This document contains no calculations or measurements, only machine-learned estimates of what each named method would give. Some random noise has been added.

Evaluating the separation energy per unit area (after relaxation, impurity kept on the side that minimizes the energy) for tugarinovite-type MoO2(-101) coated with Pd(001), with an amount of Cr equivalent to 0.90 ML at the boundary (remark: not checked against measurements) with estimated r2SCAN gives 2.2 J/m2.
Applied to the nearest-neighbour configuration of one vanadium atom in place of a host Ga atom and S at a site normally held by O in β-Ga2O3, estimated HSE06 gives the pair binding strength (energy by which the neutral pair lies below its separate neutral constituents) as -0.8 eV.
The value we adopt for the estimated r2SCAN+rVV10 film-substrate work of separation (including relaxation, with the impurity remaining on the surface where it is more stable) of the Re(0001)-on-MoO2(010) (tugarinovite structure) interface carrying a sheet density of 7.4e14 O atoms per cm² (remark: this method has passed no lab check, and failed one on pairs that react) is about 1.3 J/m².
The value we adopt for the estimated r2SCAN+rVV10 relaxed film-substrate work of separation of 4H-type SiC(11-20) coated with In(101), with 0.75 ML of Cl at the boundary (remark: this method failed its lab check) is 1.28 J/m2.
The predicted relaxed work of separation (cost per unit area of detaching the film, with the impurity on the more favourable face) for an interface holding 5.1e14 atoms/cm² of C between CuZn(110) and Zr-ended Zr2SnC(0001) (211 MAX structure) (remark: this method has passed no lab check, and failed one on pairs that react), using estimated r2SCAN+rVV10, is 3.5 J/m2.
For one Al atom in an interstitial position at the interface of Si(111) with an overlayer of Lu (remark: an idealized interface), estimated r2SCAN gives the dopant segregation energy as -2.77 eV.
What does estimated HSE06 give for the vacancy-dopant cluster binding energy (amount by which the neutral cluster lies below all its isolated neutral parts) of a vacancy decorated with three B and one P on adjacent substitutional sites in silicon? 3.7 eV.
